Values estimated by a neural network for real and hypothetical materials:

When InP covered by amorphous Zr0.6Nb0.4O2.2 is calculated with ML-r2SCAN with hybrid band edges (remark: a learned potential made the glass; this method failed a lab check), the Ec(Zr0.6Nb0.4O2.2) - Ec(InP) is 1.58 eV.

We ran ML-DFT-r2SCAN on ScIr on BeTe(110) and found that its interface energy E_int is 0.46 J/m^2.

We ran ML-DFT-r2SCAN on a crystalline Al3W electrode on amorphous HfO2, interfacial oxygen 2 nm⁻² (remark: a learned potential made the glass; this method failed a lab check) and found that its effective work function (EWF) is 3.76 eV.

When amorphous Hf53La24Y23 oxynitride with 61% N is calculated with ML-r2SCAN with HSE06's shift (remark: a learned potential made the glass; this method failed a lab check), the estimated Eg (Tauc) is 2.99 eV.

We ran ML-r2SCAN+rVV10 with HSE06 band edges on a Ge-on-Mg antisite defect in Mg2GeSiAs4 in I-4, tetragonal (growth conditions giving the lowest defect formation energy) (remark: further charges may be stable) and found that its midgap formation energy is 1.27 eV.

When Fe4N(111) covered by CdP2(100) is calculated with ML-r2SCAN+rVV10 (remark: this method failed a lab check), the interface separation energy is 2.11 J/m^2.

We ran ML-DFT-r2SCAN on Sr2LiAl4Ge3 in P-4m2, tetragonal and found that its formation energy per atom is -0.34 eV/atom.

We ran ML-r2SCAN+rVV10 on MgF2(101) (rutile structure) covered by Cu(111) (remark: this method failed a lab check) and found that its work of interfacial separation per unit area is 0.49 J/m^2.

We ran ML-DFT-HSE06 on PbGaF7 in C2/m, monoclinic and found that its estimated electronic band gap is 4.05 eV.

We ran ML-DFT-r2SCAN on Sc5Si3 on Si(001), with segregated O and found that its interface energy E_int is -0.42 J/m^2.

We ran ML-DFT-r2SCAN on amorphous Hf64Ga19Ge12Co5 oxide (remark: a learned potential made the glass) and found that its zero-frequency dielectric constant is 16.1.

When Rb2Nb3F9 in C2/m, monoclinic is calculated with ML-DFT-r2SCAN, the average electron effective mass is 24.3 m_0.

When Sr2Hf(OH)8 in P21/c, monoclinic is calculated with ML-DFT-HSE06, the high-frequency relative permittivity is 2.75.

When V6Si7As5 in Cmm2 is calculated with ML-DFT-r2SCAN, the intraband plasma frequency is 1.94 eV.

When Co9Bi2Rh13W6 in C2 is calculated with ML-DFT-r2SCAN, the intraband plasma frequency is 1.99 eV.

When the Ba0.5Sr0.5Zr0.25Hf0.75O3/BaTiO3 heterojunction, pseudomorphic on SrHfO3(001) is calculated with an ML model of a dielectric-dependent hybrid + spin-orbit coupling (remark: this method failed a lab check), the Ev(Ba0.5Sr0.5Zr0.25Hf0.75O3) - Ev(BaTiO3) is -0.90 eV.

When a Ti(0001) contact on Na2S(111) is calculated with ML-r2SCAN+rVV10 with HSE06 band edges (remark: this method failed a lab check), the φBn is 0.05 eV.

When the In0.5625Ga0.4375As0.3125P0.6875/Hg0.125Zn0.5625Cd0.1875Mg0.125Se heterojunction, pseudomorphic on GaAs(001) is calculated with ML-HSE06 + spin-orbit coupling (remark: this method failed a lab check), the Ev(In0.5625Ga0.4375As0.3125P0.6875) - Ev(Hg0.125Zn0.5625Cd0.1875Mg0.125Se) is 0.51 eV.

We ran ML-DFT-r2SCAN on a-SiO2/(Ge,Ce)Ox/a-HfO2 (Ge:Ce = 75:25 in the interlayer) (remark: a learned potential made the glass; this method failed a lab check; the HfO2 is largely crystalline) and found that its ΔVth is -0.296 V.

When the (100) surface of InPd3S4 in Pm-3n is calculated with ML-DFT-r2SCAN, the electron work function is 5.09 eV.

When HfC on Si(001), with segregated Zn is calculated with ML-DFT-r2SCAN, the interface energy E_int is 1.32 J/m^2.

We ran ML-r2SCAN+rVV10 on amorphous Si62Hf21Ti17 oxynitride with 44% N (remark: a learned potential made the glass) and found that its tensile modulus is 143 GPa.

When the In0.25Al0.75As0.8125Sb0.1875/Ga0.25In0.75As heterojunction, pseudomorphic on In0.875Ga0.125As0.8125P0.1875(001) is calculated with ML-HSE06 + spin-orbit coupling (remark: this method failed a lab check), the Ec(In0.75Ga0.25As) - Ec(In0.25Al0.75As0.8125Sb0.1875) is -0.97 eV.

We ran ML-r2SCAN+rVV10 with HSE06 band edges on NaScO2(10-14)/Cu2HgSiTe4(001) and found that its Ev(NaScO2) - Ev(Cu2HgSiTe4) is -2.35 eV.

We ran ML-r2SCAN+rVV10 with HSE06 band edges on ML MoTe2/Ta2Se (remark: this method failed a lab check) and found that its φBn is 0.30 eV.

When As2Te2S in P21/c, monoclinic is calculated with ML-DFT-HSE06, the estimated electronic band gap is 1.38 eV.

When a Ru substitutional on Mg in MgB2C2 in Cmce, orthorhombic is calculated with ML-DD-RSH-CAM (remark: further charges may be stable), the (0/-) defect level above the top of the valence band is 1.75 eV.

We ran ML-DFT-r2SCAN on an AlCd electrode on amorphous SiO2 (remark: a learned potential made the glass) and found that its unrelaxed interfacial separation energy per unit area is 0.31 J/m^2.

We ran ML-DFT-r2SCAN on HfZrGe2O8 in P21/m, monoclinic and found that its average electron effective mass is 0.67 m_0.

When the (112) surface of Ca2Zr6AgB3N4 in Pmmm is calculated with ML-DFT-r2SCAN, the surface energy γ is 1.65 J/m^2.

We ran ML-r2SCAN+rVV10 on amorphous Sc0.91B0.09O1.5 (remark: a learned potential made the glass) and found that its tensile modulus is 133 GPa.

We ran ML-DFT-r2SCAN on ScGaHfO5 in Cmc21, orthorhombic and found that its ε(0) is 13.0.